crystal & space group & case & theory & remark & result \\
\hline
trigonal Li$_2$CeN$_2$ (0001)/cubic GaP (110) interface & - & - & ML-r²SCAN+rVV10 & this method failed a lab check & interfacial work of separation 0.70 J m⁻² \\
LiTaO$_3$ (10$\bar{1}$0)–CoAl (110) interface & - & - & ML-r²SCAN+rVV10 with HSE06 band edges & - & n-type SBH 1.23 eV \\
BaPd$_2$Zn$_3$(11$\bar{2}$1) surface & P6/mmm, No. 191 & - & ML-BEEF-vdW, on RPBE's structures & - & CH$_3$ adsorption energy (BEEF-vdW) 0.86 eV \\
monolayer SnSe2 on Co(0001) & - & - & ML-r²SCAN+rVV10 & - & energy per unit area to separate the interface into unrelaxed slabs 3.30 J m⁻² \\
Sc$_4$SiBr$_6$ & Pbam, No. 55 & - & ML-r²SCAN+rVV10 & - & formation energy from the elements -1.65 eV/atom \\
TlMnBr$_3$ & Pnma, No. 62 & - & ML-r²SCAN+U+rVV10 & - & formation energy from the elements -1.15 eV/atom \\
Ba$_2$YInO$_6$ & Cmc2$_1$, No. 36 & - & ML-HSE06 hybrid DFT & - & predicted E$_{gap}$ 3.91 eV \\
Sc5YMg4 & P4/mmm & - & ML-r2SCAN meta-GGA & - & unscreened plasma frequency 2.92 eV \\
Y$_3$InS$_6$(100) surface & Ia$\bar{3}$, No. 206 & from the bulk band edges & ML-r2SCAN meta-GGA & - & ionization potential (IP) 5.95 eV \\
Ag & Fm-3m & dilute Ca solute & ML-r2SCAN meta-GGA & - & heat of solution with respect to the pure elemental solute -0.38 eV \\
β-Ga$_2$O$_3$/β-AlIn$_{0.25}$Ga$_{0.75}$O$_3$ heterojunction, ($\bar{2}$01) orientation, at the in-plane lattice constant of β-In$_{0.25}$Ga$_{1.75}$O$_3$ & - & - & an ML model of a dielectric-dependent hybrid + spin-orbit coupling & this method failed a lab check & valence band offset of the first layer with respect to the second layer 0.09 eV \\
Zn$_4$Al$_6$O$_{12}$Se & I$\bar{4}$3m, No. 217 & - & ML-r2SCAN meta-GGA & - & ε$_∞$ (r2SCAN) 3.02 \\